A fitted model's guesses (not calculations):

Fm-3m LiCl(100) on R-3c Al2O3(11-23); ML-r2SCAN+rVV10 with HSE06 band edges; valence band offset ΔE_v (positive if lower in Al2O3) 0.11 eV